formula	symmetry	theory	remark	result
junction between InGaP (In fraction 0.375) and AlAs (substrate: In0.75Al0.25As(001))	-	ML-HSE06 with spin–orbit coupling	this method failed a lab check	band offset VBM(In0.375Ga0.625P) − VBM(AlAs) 0.20 eV
rhombohedral Ba3V2O8(01-12) with an orthorhombic Ta5B6(111) overlayer	-	ML-r2SCAN+rVV10 with HSE06 band edges	this method failed a lab check	n-type SBH 1.07 eV
amorphous La79Ba21 oxide	-	ML-r2SCAN with HSE06's shift	a learned potential made the glass; this method failed a lab check	predicted optical band gap Eg from the Tauc plot 4.59 eV
Ag4La3O8	C2/m, No. 12	ML-r2SCAN+U	-	predicted band gap 0.00 eV